The numbers that follow are not calculations or measurements: all are machine-learned estimates of what the specified method would give. Some random noise has been added.

With the ML-estimated DFT-HSE06 functional, the total neutral-cluster binding energy for a monovacancy with one Zn and three Sn substituted in its first shell in Si works out to 4.63 eV.
According to ML-estimated DFT-HSE06, the association energy (positive = bound) for neutral defects for Cd on Si's site next to N on Ge's site in zinc-blende SiGe (F-43m, an ordered alloy) equals 2.4 eV.
In the ML-estimated DFT-HSE06 description of Scᵢ–Niᵢ in rutile titanium dioxide, the pairing energy (> 0 is attractive) for neutral pair from neutral constituents is about -0.4 eV.
For Br on O's site next to interstitial Fe in anatase TiO2 (I41/amd), the binding energy (positive if they attract) (between neutral defects) expected from ML-estimated DFT-HSE06 is -0.74 eV.
The ML-estimated DFT-r2SCAN data give the relaxed film-substrate work of separation for the Os(0001)/CaF2(111) interface with 0.62 ML of titanium (remark: not checked against measurements) as about 1.1 J m⁻².
For the copper interstitial at the interface between a-Lu2O3 and Ge(001) (remark: an idealized interface; a learned potential made the glass), ML-estimated DFT-r2SCAN gives the energy of segregation (dopant at the optimal interface site minus dopant in the semiconductor) as about -0.8 eV.
The ML-estimated DFT-HSE06 full dissociation energy (cost of separating the cluster into a vacancy and individual dopants, all neutral) for the vacancy-dopant cluster SiBeV in diamond-cubic Ge (Fd-3m) is about 0.48 eV.
Density functional theory with ML-estimated DFT-r2SCAN puts the interface segregation energy (referenced to the dopant inside the semiconductor, negative if the best interface site attracts it) for the La/Ge(111) interface with an interstitial ruthenium atom (remark: an idealized interface) at about -2.55 eV.
Going by ML-estimated DFT-HSE06, the association energy (neutral defects, > 0 is attractive) for the Mnᵢ–Si_O pair in α-OSn should be about 1.19 eV.
